crystal; symmetry; case; theory; remark; result
non-crystalline Ta16Si9.6Ti4Y1.2O69.1; -; -; ML-HSE06; a learned potential made the glass; estimated gap with tail states 4.6 eV
AlGaAs2 (001) [zincblende (100)] covered by IrO2 (110); -; -; ML-r2SCAN+rVV10; this method failed a lab check; work of separation 1.9 J/m²
LiSbS2; Pnma, No. 62; Sb on the S site (Sb_S), in the growth environment that most promotes this defect; ML-r2SCAN+rVV10 with HSE06 band edges; further charges may be stable; formation energy with Fermi level in mid gap 1.4 eV
Er2Ge4IBrO8; P4/mmm, No. 123; -; ML-GW (G0W0 from r2SCAN); 4f levels left out; estimated band gap 2.7 eV
V/β-Ga2O3 (-201) stack; -; -; ML-r2SCAN with HSE06 band edges; this method failed a lab check; electron barrier -0.3 eV
Pb (111) coating on Sn-terminated 211 MAX-structured Zr2SnC (0001); -; -; ML-r2SCAN+rVV10; this method failed a lab check; work of separation 1.3 J/m²
WRh3/InAlAs2 (001) stack; -; -; ML-r2SCAN; -; interface energy 0.6 J/m²
Al4GaAu3Y2; P-4m2, No. 115; -; ML-r2SCAN; -; energy of formation -0.7 eV/atom
ZnLaSiSb; P2_1, No. 4; -; ML-r2SCAN+rVV10; -; shear modulus 41 GPa
chalcopyrite SnMgP2; -; interstitial H atom (H_i), in the growth environment that most promotes this defect; ML-r2SCAN+rVV10 with HSE06 band edges; further charges may be stable; formation energy with Fermi level in mid gap 1.4 eV
ScPd2Ga; Fm-3m; -; ML-r2SCAN; -; estimated band gap 0.0 eV
RbLiZnPo2; I-4m2; -; ML-r2SCAN+rVV10; -; mean electron mass 0.12 m_e
SrSb2O6; P-31m, No. 162; -; ML-DD-r2SCANH with spin-orbit coupling; -; estimated band gap 6.5 eV
VTi2Se2S2; P6_3/mmc, No. 194; neutral S vacancy defect (Va_S), S-rich limit; ML-r2SCAN+rVV10; -; defect formation energy 4.1 eV
Ba2K2Si2O7; P-31m, No. 162; -; ML-r2SCAN; -; shear modulus 34 GPa
Nb4CrAs5; P6/mmm, No. 191; -; ML-r2SCAN; -; estimated band gap 0.0 eV
B-doped Al at 800 K; -; -; ML-r2SCAN; -; free energy of segregation to grain boundaries -0.8 eV
amorphous La70W18B12; -; -; ML-r2SCAN; "a learned potential made the glass; the modulus is about 15% above a fully relaxed glass's"; Young's modulus 34 GPa
monolayer SnSe on TaC(100); -; -; ML-r2SCAN+rVV10 with HSE06 band edges; this method failed a lab check; electron barrier 0.4 eV
non-crystalline La21Zr12.9Te2.9O63.2; -; -; ML-r2SCAN+rVV10; a learned potential made the glass; Young's modulus 89 GPa
Ni6AsTe2; I4mm, No. 107; -; ML-r2SCAN; -; shear modulus 48 GPa
HgNb2Te4; P3m1; (01-12) surface; ML-r2SCAN; -; surface energy 0.4 J/m2
non-crystalline germanium-antimony-sulfur (22 at.% Ge, 32 at.% Sb and 46 at.% S); -; -; ML-r2SCAN; a learned potential made the glass; static dielectric constant 19
Y5Ge3 on AlGaN2(10-10); -; -; ML-r2SCAN with HSE06 band edges; this method failed a lab check; electron barrier 1.7 eV
ZrNbAl; Pmm2; -; ML-r2SCAN; -; energy of formation -0.3 eV/atom
MgAs2Br2; R-3m, No. 166; -; ML-r2SCAN+rVV10; -; bulk modulus 25 GPa
C12H9CdN3O4; P-1, No. 2; -; ML-r2SCAN+rVV10; -; hole mass 9 m_e
Ga3CsTe4; P2/m, No. 10; -; ML-r2SCAN+rVV10; -; estimated band gap 1.1 eV
Cu (001) coating on Re-terminated rhenium diboride-structured ReB2 (0001); -; -; ML-r2SCAN+rVV10; this method failed a lab check; work of separation 4.1 J/m²
SnMg5Ca6; Cmmm, No. 65; -; ML-r2SCAN; -; estimated band gap 0.0 eV
Ti5CN4; I4/m; -; ML-r2SCAN; -; shear modulus 206 GPa
amorphous Si72Al19P9 oxide; -; -; ML-r2SCAN with HSE06's shift; "a learned potential made the glass; this method failed a lab check"; estimated Tauc gap 7.2 eV